Approximate values: calculated results with some random noise added.

Evaluating the E_bind (neutral defects, positive if bound) for the vacancy–Sn complex (V_{O}–Sn_{In}) in IGZO (P2/m, alloy with ordered site occupancy) with approximate HSE06 hybrid DFT gives -0.1 eV.
The approximate HSE06 hybrid DFT result for the (+1/0) thermodynamic transition level above the valence band edge of Fe on Ga's site next to O on N's site in wurtzite GaN (P63mc) is 1.76 eV.
If approximate r2SCAN+rVV10 with HSE06 band edges is used for cubic Y2C3(100)/tetragonal HfO2(001) (remark: this method failed a lab check: a barrier's change between two metals on one substrate), the resulting hole injection barrier is 5.2 eV.
This section concerns Be replacing Ge or Si at the interface between Si0.5Ge0.5 and the Si(001) substrate (2D concentration of 0.84×10¹⁴ atoms per cm²) (remark: the alloy is an ordered stand-in), whose segregation energy relative to bulk silicon in approximate r2SCAN meta-GGA is -0.63 eV.
Approximate HSE06+SOC energy change on segregation from the bulk for the As-doped a-Ti0.50Si0.50/Si contact (sample 11, dopant on Si site 2 in plane 4, with 4 Si neighbors): about -0.41 eV.
The (+7/+5) thermodynamic transition level above the valence band edge that approximate r2SCAN meta-GGA assigns to the Cu–C complex (Cu_{i}–C_{O}) in monoclinic hafnium oxide (P21/c) (remark: C_O–Cu_i(+7) may not be converged; C_O–Cu_i(+5) may not be converged; a level of C_O–Cu_i may be missing) is about 0.76 eV.
As for the Sn-doped a-Ti0.50Si0.50/Si contact (sample 11, dopant on Si site 1 in plane 3, with 4 Si neighbors), the change in electron Schottky barrier height with approximate r2SCAN (VASP, unrelaxed, k points: 4, spin orbit: False) comes out at about -0.07 eV.
